Surrogate-model predictions

crystal  space group  method  remark  result
cubic VIr$_{2}$Zn  Fm$\bar{3}$m, No. 225  ML-r2SCAN  -  plasma frequency 3.52 eV
trigonal Sc$_{3}$Se$_{4}$  P$\bar{3}$m1, No. 164  ML-r2SCAN+rVV10  -  B$_{0}$ 44.7 GPa
Si$_{1-x}$Ge$_{x}$ (x = 0.5625)/GaAs$_{1-x}$P$_{x}$ (x = 0.125) heterojunction, strained to Ge (110)  -  ML-HSE06 with spin–orbit coupling  this method failed a lab check  conduction-band edge of GaAs$_{0.875}$P$_{0.125}$ above that of Si$_{0.4375}$Ge$_{0.5625}$ 0.14 eV
amorphous ZrO$_{2}$/crystalline Be interface  -  ML-r2SCAN  a learned potential made the glass; this method failed a lab check  effective workfunction Φ$_{eff}$ 3.92 eV